ML estimates

[ML-HSE06 + spin-orbit coupling] junction between In0.4375Ga0.5625P0.3125Sb0.6875 and In0.875Al0.125As0.9375P0.0625, coherently strained to (110)-oriented InAs (remark: this method failed a lab check): hole barrier from the first layer into the second = 0.50 eV
[ML-HSE06 + spin-orbit coupling] In0.6875Al0.3125As/Zn0.625Mg0.375Se0.75Te0.25 on CdSe(001) (remark: this method failed a lab check): hole barrier from the first layer into the second = 0.59 eV
[ML-HSE06 + spin-orbit coupling] junction between In0.25Al0.125Ga0.625As and In0.5Ga0.5As0.125P0.875, coherently strained to (001)-oriented GaAs (remark: this method failed a lab check): hole barrier from the first layer into the second = 0.41 eV
[ML-HSE06 + spin-orbit coupling] junction between Ga0.375In0.625As and GaAs, coherently strained to (001)-oriented GaAs (remark: this method failed a lab check): hole barrier from the first layer into the second = 0.24 eV
[ML-HSE06 + spin-orbit coupling] junction between Ga0.125Al0.875Sb and InAs, coherently strained to (001)-oriented AlAs0.1875Sb0.8125 (remark: this method failed a lab check): hole barrier from the first layer into the second = 0.29 eV
[ML-HSE06 + spin-orbit coupling] junction between Ga0.8125In0.1875Sb and Ga0.875Al0.125Sb, coherently strained to (001)-oriented InP (remark: this method failed a lab check): hole barrier from the first layer into the second = 0.13 eV
[ML-HSE06 + spin-orbit coupling] In0.5Ga0.5As/In0.5Al0.0625Ga0.4375As on GaSb(001) (remark: this method failed a lab check): hole barrier from the first layer into the second = 0.03 eV
[ML-HSE06 + spin-orbit coupling] junction between Ga0.125In0.875As and Ga0.125In0.875P, coherently strained to (001)-oriented In0.25Ga0.75As (remark: this method failed a lab check): hole barrier from the first layer into the second = 0.62 eV
[ML-HSE06 + spin-orbit coupling] junction between Hg0.375Cd0.625S0.3125Se0.6875 and InAs, coherently strained to (001)-oriented InP (remark: this method failed a lab check): hole barrier from the first layer into the second = -0.66 eV
[ML-HSE06 + spin-orbit coupling] Si0.5Ge0.5/Si0.875Ge0.0625Sn0.0625 on Si0.75Ge0.25(110) (remark: this method failed a lab check): hole barrier from the first layer into the second = 0.19 eV
[ML-HSE06 + spin-orbit coupling] junction between AlSb0.25As0.75 and InP, coherently strained to (001)-oriented In0.28Al0.72As (remark: this method failed a lab check): hole barrier from the first layer into the second = 0.23 eV
[ML-HSE06 + spin-orbit coupling] junction between ZnTe and In0.5625Al0.4375As0.875Sb0.125, coherently strained to (001)-oriented InP (remark: this method failed a lab check): hole barrier from the first layer into the second = 0.11 eV
[ML-HSE06 + spin-orbit coupling] junction between Ga0.8125Al0.1875As and In0.25Al0.75As0.6875Sb0.3125, coherently strained to (110)-oriented Zn0.5625Cd0.4375Te (remark: this method failed a lab check): hole barrier from the first layer into the second = 0.13 eV
[ML-HSE06 + spin-orbit coupling] junction between Hg0.0625Zn0.75Cd0.1875S0.75Te0.25 and In0.0625Ga0.9375As0.8125P0.1875, coherently strained to (110)-oriented ZnSe0.9375Te0.0625 (remark: this method failed a lab check): hole barrier from the first layer into the second = -0.69 eV
[ML-HSE06 + spin-orbit coupling] junction between In0.125Ga0.875As0.9375P0.0625 and GaP0.125As0.875, coherently strained to (001)-oriented GaAs0.125P0.875 (remark: this method failed a lab check): hole barrier from the first layer into the second = 0.11 eV
[ML-HSE06 + spin-orbit coupling] junction between Ga0.125In0.875As and In0.25Al0.75As0.4375Sb0.5625, coherently strained to (001)-oriented In0.875Al0.125As (remark: this method failed a lab check): hole barrier from the first layer into the second = -0.09 eV